Estimated by a model fitted to DFT

Pmmn Ag3Sn(001) on Cmcm CrB(021) | ML-predicted r²SCAN+rVV10 | work per unit area to separate the interface into two free surfaces 3.3 J m⁻²
P6/mmm VB2(10-12) on P63/m Nb3Se4(10-10) | ML-predicted r²SCAN+rVV10 | work per unit area to separate the interface into two free surfaces 2.12 J m⁻²